Estimated by a model fitted to DFT

formula  functional  remark  work of separation [J/m²]
SrPd2 (100) with a Na (100) overlayer  ML-predicted r2SCAN+rVV10  -  1.19
Immm CsO(010) on P-3m1 CaI2(0001)  ML-predicted r2SCAN+rVV10  -  0.27
I4/mcm CoSn2(101) on C2/m TiO(20-1)  ML-predicted r2SCAN+rVV10  -  1.79
cubic PbTiO3 (100) with a Rh (110) overlayer  ML-predicted r2SCAN+rVV10  this method failed a lab check: work of separation  2.02
Co (0001) in contact with V2C (111)  ML-predicted r2SCAN+rVV10  this method has passed no lab check, and failed one on pairs that react  3.9
CaAgP (0001) with a Ge (111) overlayer  ML-predicted r2SCAN+rVV10  -  1.25
I4/mmm TiAl3(101) on P63/mmc Nb2GaC(0001)  ML-predicted r2SCAN+rVV10  -  3.95
Ag (111) with a Ta5Ge3 (101) overlayer  ML-predicted r2SCAN+rVV10  -  2.44
SiC (110) [F-43m] with a NaBr (110) overlayer  ML-predicted r2SCAN+rVV10  -  0.81
Pd3Te2 (010) with a Pt2Si3 (10-10) overlayer  ML-predicted r2SCAN+rVV10  -  2.03
ZrGe (010) with an YRh2 (100) overlayer  ML-predicted r2SCAN+rVV10  -  3.08
I4/mmm TiAl3(112) on P63/mmc PtSn(10-10)  ML-predicted r2SCAN+rVV10  -  2.02
NaYS2 (0001) with a PrBr3 (10-10) overlayer  ML-predicted r2SCAN+rVV10  -  0.24
PbSe (100) with a Zn2SnO4 (001) [spinel (100)] overlayer  ML-predicted r2SCAN+rVV10  -  1.15
Cu2WS4 (001) with a HfSi2 (001) overlayer  ML-predicted r2SCAN+rVV10  this method failed a lab check: work of separation  0.54
Hf5Ge3 (10-11) with a ZrRu (111) overlayer  ML-predicted r2SCAN+rVV10  -  4.39
InF3 (0001) with a Cr2O3 (0001) overlayer  ML-predicted r2SCAN+rVV10  -  1.33
W5Si3 (100) with a Co2B (101) overlayer  ML-predicted r2SCAN+rVV10  -  3.14
Pm-3n V3Ge(110) on I4/mcm Zr2Ni(110)  ML-predicted r2SCAN+rVV10  -  4.02
Ag2ZnSnS4 (001) with a MgAs4 (101) overlayer  ML-predicted r2SCAN+rVV10  -  0.79
cubic HfO2 (111) with a Mo2N (001) overlayer  ML-predicted r2SCAN+rVV10  this method failed a lab check: work of separation  1.89
KZnF3 (100) with a LaCuOS (102) overlayer  ML-predicted r2SCAN+rVV10  -  1.11
In6S7 (001) with an Ag (100) overlayer  ML-predicted r2SCAN+rVV10  this method failed a lab check: work of separation  0.95
R-3m NaInSe2(01-12) on Pnnm Bi2O2S(021)  ML-predicted r2SCAN+rVV10  -  0.4
Ni (111) in contact with rutile-structured SiO2 (110)  ML-predicted r2SCAN+rVV10  this method failed a lab check: a work of adhesion's change between two substrates  1.18
P-6m2 NbN(10-10) on Pm-3m ThRh3(111)  ML-predicted r2SCAN+rVV10  -  2.89
Ce (111) in contact with Y2SiO5 (001)  ML-predicted r2SCAN+rVV10  this method failed a lab check: a work of adhesion's change between two substrates  1.55
RuAl2 (001) with a Pd13Te3 (111) overlayer  ML-predicted r2SCAN+rVV10  this method failed a lab check: work of separation  3.38
BiOBr (001) with a BaNbO3 (110) overlayer  ML-predicted r2SCAN+rVV10  this method failed a lab check: work of separation  0.73
Ce(111) on Li2CO3(001) (zabuyelite structure)  ML-predicted r2SCAN+rVV10  this method failed a lab check: a work of adhesion's change between two substrates  0.54
InGaAs2 (112) [zincblende (110)] with a Fe3O4 (110) overlayer  ML-predicted r2SCAN+rVV10  this method failed a lab check: work of separation  1.07
MgCN2 (11-20) with a Ti2GaN (10-11) overlayer  ML-predicted r2SCAN+rVV10  this method failed a lab check: work of separation  1.1